These calculated values have been blurred a little, so none is exact

With approximate HSE06, we obtain for substitutional C adjacent to substitutional Pt in Si an E(0/1-) - E_VBM of 0.68 eV.
Calculations on a W-for-Hf substitution adjacent to an O self-interstitial in ZrHfO₄ [Pc, #7] (ordered alloy) with approximate HSE06 yield an E_CBM - E(0/1-) of 1.75 eV.
Calculations on a B-for-C substitution adjacent to a Ga-for-Si substitution in 4H-SiC [P6₃mc, #186] with approximate HSE06 yield an E_bind for B(C) (q = -1) + Ga(Si) (q = -1) -> (B(C)–Ga(Si)) (q = -2) (energy cost of separating the pair) of -0.84 eV.
Calculations on a Ge-for-Zr substitution adjacent to a Sc-for-Zr substitution in monoclinic ZrO₂ with approximate HSE06 yield an E(0/1-) - E_VBM of 1.25 eV.
Calculations on a La-for-Hf substitution adjacent to a P-for-Si substitution in hafnon (HfSiO₄) with approximate HSE06 yield an E_bind for Fermi level in the middle of the gap (energy cost of separating the pair) of 0.45 eV.
Calculations on a La-for-Hf substitution adjacent to a N-for-O substitution in HfO₂ [Pca2₁, #29] with approximate HSE06 yield an E(2+/1+) - E_VBM of 1.72 eV.
With approximate HSE06, we obtain for Mo diffusing interstitially in bixbyite In₂O₃ [Ia-3, #206] (+3 charge state, unpaired electrons: 3) (remark: At the lowest form or the saddle a carrier is only weakly bound, and spreads over much of the supercell) a ΔEm for 3D migration of 2.3 eV.
With approximate HSE06, we obtain for a Hf-for-Y substitution adjacent to the Y vacancy in bixbyite Y₂O₃ (remark: the host may rearrange around Hf_Y–v_Y(+2); the host may rearrange around v_Y(+1)) an E_bind for Hf(Y) (q = +1) + V(Y) (q = +1) -> (Hf(Y)–V(Y)) (q = +2) (energy cost of separating the pair) of 0.28 eV.
With approximate HSE06, we obtain for Li on Ga's site next to Mn on Ga's site in wurtzite GaN [P63mc] an E_bind for Li(Ga) (q = -1) + Mn(Ga) (q = +1) -> (Li(Ga)–Mn(Ga)) (q = 0) (energy cost of separating the pair) of 1.53 eV.
Calculations on Mn diffusing interstitially in zinc-blende BN [F-43m, #216] (neutral, unpaired electrons: 1) with approximate r2SCAN (remark: If the spin changes on the way, to 3 unpaired electrons, the barrier in r2SCAN could be as low as 1.60 eV; If the spin changes on the way, to 3 unpaired electrons, the barrier in HSE06 could be as low as 1.38 eV) yield a ΔEm for 3D migration of 2.19 eV.
With approximate HSE06, we obtain for Cl on O's site next to F on O's site in α-Al2O3 [R-3c] an E_bind for Cl(O) (q = +1) + F(O) (q = +1) -> (Cl(O)–F(O)) (q = +2) (energy cost of separating the pair) of -0.04 eV.
With approximate HSE06, we obtain for vacancy-assisted diffusion of substitutional Ga on Mg sites in MgO (-1 charge state) a ΔEm for 3D migration of 2.06 eV.
With approximate HSE06, we obtain for Ag on Cd's site next to interstitial H in zinc-blende CdTe [F-43m] an E_bind for Fermi level in the middle of the gap (energy cost of separating the pair) of 0.93 eV.
With approximate HSE06, we obtain for Mg on Ga's site next to O on As's site in zinc-blende GaAs [F-43m] an E_bind for Mg(Ga) (q = -1) + O(As) (q = 0) -> (Mg(Ga)–O(As)) (q = -1) (energy cost of separating the pair) of 1.13 eV.
With approximate HSE06, we obtain for Be diffusing interstitially in ZnSe (+2 charge state) a ΔEm for 3D migration of 1.32 eV.
With approximate HSE06, we obtain for a C-for-O substitution adjacent to a Ca-for-Ga substitution in monoclinic Ga₂O₃ (remark: the host may rearrange around C_O–Ca_Ga(+3); C_O–Ca_Ga(+3) may not be converged) an E_bind for C(O) (q = +4) + Ca(Ga) (q = -1) -> (C(O)–Ca(Ga)) (q = +3) (energy cost of separating the pair) of 1.8 eV.
With approximate HSE06, we obtain for a C-for-N substitution adjacent to the N vacancy in sinoite (Si₂N₂O) (remark: C_N–v_N(0) can rearrange into a lower defect; C_N–v_N can rearrange into a lower defect) an E(0/1-) - E_VBM of 3.8 eV.
Calculations on an Y-for-Ti substitution adjacent to an Y-for-Ti substitution in anatase TiO₂ [I4₁/amd, #141] with approximate HSE06 (remark: the host may rearrange around Y_Ti–Y_Ti(+2); the host may rearrange around Y_Ti(+1)) yield an E_bind for Y(Ti) (q = +1) + Y(Ti) (q = +1) -> (Y(Ti)–Y(Ti)) (q = +2) (energy cost of separating the pair) of 0.2 eV.
With approximate HSE06, we obtain for a Te-for-As substitution adjacent to the Al vacancy in AlAs (remark: v_Al can rearrange into a lower defect) an E_bind for neutral defects (energy cost of separating the pair) of 2.63 eV.
Calculations on a S-for-N substitution adjacent to the N vacancy in AlN with approximate HSE06 yield an E(1+/0) - E_VBM of 3.97 eV.
With approximate r2SCAN, we obtain for Pt diffusing interstitially in tetragonal SnO [P4/nmm, #129] (neutral) a barrier to migration along the (0 0 1) plane of 0.08 eV.
Calculations on F diffusing interstitially in α-quartz GeO₂ [P3₁21, #152] (+1 charge state) with approximate r2SCAN yield a migration energy along [0 0 1] of 0.99 eV.